According to ML-r2SCAN meta-GGA, CoPt2Rh (No. 65) has a formation energy per atom of -0.10 eV/atom.
At the ML-r2SCAN meta-GGA level, Ba3PtSr2 (No. 71) shows a formation energy per atom of -0.35 eV/atom.